Surrogate-model predictions

Compound	Space group	System	Method	Remark	Result
3C-SiC	-	Bi interstitial [+1]	estimated HSE06	-	activation energy for migration 2.14 eV
wurtzite AlN	P63mc	W_Al-N_i pair	estimated HSE06	shallow levels aren't counted	0/-1 thermodynamic level (from VBM) 4.49 eV
alpha-quartz SiO2	P3221	Cu_i-H_i pair	estimated HSE06	-	pair binding energy at total charge +2 -1.08 eV
2H-WSe2	P63/mmc	La_W-Mo_W pair	surrogate HSE06	shallow levels aren't counted	ε(-1/-2) referenced to the valence band edge 1.01 eV
ZnSe	F-43m	Mn migration by the vacancy mechanism, zinc-blende, on Zn's site, paired with a vacancy of Zn, charge -3	surrogate r2SCAN	-	rate-limiting migration barrier 1.36 eV
monoclinic HfO2	-	single N interstitial adjacent to N occupying one O site	surrogate HSE06	-	binding energy (positive if they attract) (between neutral defects) 2.47 eV
rock-salt MgO	-	P_Mg-V_Mg pair	ML-HSE06	shallow levels aren't counted	ε(+1/-1) − E_V 3.7 eV
hafnon, HfSiO4	-	Cu-on-Hf substitution and Y at a site normally held by Hf on neighbouring sites	ML-predicted HSE06	-	binding energy of the pair in charge state -3 -0.38 eV
ZB GaAs	-	C replacing a Ga atom next to a La_Ga substitution	ML-HSE06	-	complex binding energy, C_Ga(-1) + La_Ga(0) → C_Ga–La_Ga(-1) 0.64 eV
BAs	F-43m	interstitial Sb atoms [0], zinc-blende	ML-estimated HSE06	-	migration barrier 1.68 eV
Hf0.5Zr0.5O2 in hafnia's polar orthorhombic form, with Hf and Zr in alternate (001) planes	-	complex of the Hf vacancy and a vacancy on the Zr site	ML-HSE06	-	energy lowering upon pairing, v_Hf(-4) + v_Zr(-2) → v_Hf–v_Zr(-6) -0.13 eV
Y2O3	Ia-3	+3 state of interstitial P, bixbyite	ML-r2SCAN	-	migration barrier 1.9 eV
zinc-blende InP	F-43m	Ga_In substitutional defect as a nearest neighbour of the In_P substitutional defect	ML-HSE06	shallow levels aren't counted	charge transition level (-1/-2) below the conduction band minimum 0.07 eV
m-ZrO2	-	Sn on Zr's site next to Y on Zr's site	ML-HSE06	-	binding energy in the neutral charge state 0.29 eV
silicon	-	O-on-Si substitution directly beside a single Cr interstitial	estimated HSE06	-	binding energy, neutral complex from neutral partners 2.16 eV
alpha-Al2O3	R-3c	Si_Al substitutional defect and Lu substituting for Al on neighbouring sites	estimated HSE06	shallow levels aren't counted	location of ε(+1/-1) above the valence band edge 6.63 eV
anatase TiO2	-	Fe_Ti-V_Ti pair [0]	surrogate HSE06	-	migration enthalpy 2.34 eV
beta-Ga2O3	C2/m	In-on-Ga substitution paired with Ba at a site normally held by Ga at nearest-neighbour distance	surrogate HSE06	-	binding energy evaluated at the conduction band's bottom 0 eV
zinc-blende ZnS	-	H_i-O_i complex	ML-predicted HSE06	shallow levels aren't counted	+1/-1 ionization level above the VBM 1.35 eV
beta-Si3N4	-	complex of a C_Si substitution and Ga at a N site	ML-predicted HSE06	-	binding energy for E_F pinned at the valence band's top 3.24 eV
bixbyite In2O3	-	nearest-neighbour pair of a single Ge atom replacing In and one Ge atom in place of a host In atom	estimated HSE06	-	binding energy (positive if they attract) (Fermi level at the conduction band's bottom) -0.3 eV
GeO2	-	Pd on interstitial sites with charge 0, rutile	surrogate r2SCAN	-	diffusion barrier 0.37 eV
YF3	-	Br_F with a neighbouring V_F, q = -1, orthorhombic	estimated HSE06	-	migration energy 2.29 eV
zinc-blende GaP	F-43m	Be_Ga-Mn_i complex	ML-estimated HSE06	-	binding energy with pair and constituents neutral 2.06 eV